Estimates for ideal, clean interfaces

compound & functional & remark & interfacial work of separation [J m⁻²] \\
\hline
orthorhombic CoB (110)/orthorhombic Pt$_2$Ge$_3$ (001) interface & ML-estimated r2SCAN+rVV10 & - & 2.93 \\
I4/mcm Ni2B(101) on Pm-3m YPt3(110) & ML-estimated r2SCAN+rVV10 & - & 4.09 \\
hexagonal MgMoN$_2$ (10$\bar{1}$2)/orthorhombic PbZrO$_3$ (001) interface & ML-estimated r2SCAN+rVV10 & - & 2.06 \\
monoclinic Nb$_2$Se (100)/monoclinic Nb$_6$C$_5$ (11$\bar{1}$) interface & ML-estimated r2SCAN+rVV10 & - & 2.46 \\
orthorhombic W$_2$C (010)/cubic HfRu (110) interface & ML-estimated r2SCAN+rVV10 & - & 4.68 \\
trigonal Ti$_3$O (0001)/tetragonal CuAu (110) interface & ML-estimated r2SCAN+rVV10 & - & 4.47 \\
Pnma SrRuO3(010) on Pm-3m HoRh(110) & ML-estimated r2SCAN+rVV10 & - & 4.51 \\
hexagonal TaB$_2$ (10$\bar{1}$1)/trigonal SrMg$_2$As$_2$ (0001) interface & ML-estimated r2SCAN+rVV10 & this method failed a lab check: work of separation & 1.22 \\
tetragonal Gd$_2$BiO$_2$ (001)/cubic Ge (100) interface & ML-estimated r2SCAN+rVV10 & this method failed a lab check: work of separation & 2.57 \\
rhombohedral Pt$_3$Te$_4$ (0001)/hexagonal Ru (0001) interface & ML-estimated r2SCAN+rVV10 & - & 2.2 \\
Pt (001)/orthorhombic perovskite-type CaTiO$_3$ (100) & ML-estimated r2SCAN+rVV10 & this method failed a lab check: a work of adhesion's change between two substrates & 1.11 \\
Pm-3m NbO(100) on I-42d AgGaSe2(101) & ML-estimated r2SCAN+rVV10 & this method failed a lab check: work of separation & 2.18 \\
orthorhombic Ru$_4$Si$_3$ (001)/rhombohedral BiI$_3$ (01$\bar{1}$2) interface & ML-estimated r2SCAN+rVV10 & this method failed a lab check: work of separation & 1.19 \\
CuPd (110)/rock salt-type TiN (110) & ML-estimated r2SCAN+rVV10 & this method has passed no lab check, and failed one on pairs that react & 3.28 \\
hexagonal ZrNi$_3$ (10$\bar{1}$1)/SiO$_2$ (001) [P4$_1$2$_1$2] interface & ML-estimated r2SCAN+rVV10 & this method failed a lab check: work of separation & 2.74 \\
P4/mmm MnPt(001) on Fm-3m NaBr(100) & ML-estimated r2SCAN+rVV10 & this method failed a lab check: work of separation & 0.64 \\
tetragonal ZrSiSe (001)/HfO$_2$ (100) [Pca2$_1$] interface & ML-estimated r2SCAN+rVV10 & this method failed a lab check: work of separation & 1.05 \\
Pm-3m TiRe(100) on Pnma LaBO3(101) & ML-estimated r2SCAN+rVV10 & this method failed a lab check: work of separation & 1.36 \\
cubic MgCu$_2$ (100)/tetragonal ZrSiSe (001) interface & ML-estimated r2SCAN+rVV10 & - & 1.2 \\
rhombohedral Sb$_2$Te$_3$ (0001)/cubic K$_2$Se (111) interface & ML-estimated r2SCAN+rVV10 & - & 0.21 \\
R-3m NaInSe2(10-11) on P-3m1 Ac2O3(01-11) & ML-estimated r2SCAN+rVV10 & - & 1.07 \\
cubic LuIr$_2$ (100)/tetragonal FePt (001) interface & ML-estimated r2SCAN+rVV10 & - & 4.79 \\
tetragonal ZrO$_2$ (001)/rhombohedral Bi$_2$Te$_2$S (0001) interface & ML-estimated r2SCAN+rVV10 & - & 0.32 \\
F-43m GaN(110) on P21/m PbTi3O7(101) & ML-estimated r2SCAN+rVV10 & - & 0.82 \\
W (110) [Im$\bar{3}$m]/monoclinic HfSe$_3$ (001) interface & ML-estimated r2SCAN+rVV10 & this method failed a lab check: work of separation & 1.81 \\
Pm-3m SrTiO3(110) on Pnma CaTiO3(100) & ML-estimated r2SCAN+rVV10 & - & 2.81 \\
cubic LuRh$_2$ (100)/hexagonal LaCu$_2$ (10$\bar{1}$1) interface & ML-estimated r2SCAN+rVV10 & - & 3.18 \\
hexagonal Ti$_3$SiC$_2$ (0001)/rhombohedral Ni$_3$S$_2$ (10$\bar{1}$1) interface & ML-estimated r2SCAN+rVV10 & - & 3.9 \\
cubic NdPt$_2$ (110)/orthorhombic Bi$_2$SiO$_5$ (110) interface & ML-estimated r2SCAN+rVV10 & this method failed a lab check: work of separation & 2.52 \\
hexagonal HfB$_2$ (10$\bar{1}$1)/orthorhombic Mg$_2$SiO$_4$ (100) interface & ML-estimated r2SCAN+rVV10 & this method failed a lab check: work of separation & 1.28 \\
Pnma Pt2Ge3(001) on I-42d CaGeN2(100) & ML-estimated r2SCAN+rVV10 & this method failed a lab check: work of separation & 2.13 \\
tetragonal TaAs (103)/orthorhombic Ba$_2$ZnBi$_2$ (110) interface & ML-estimated r2SCAN+rVV10 & this method failed a lab check: work of separation & 1 \\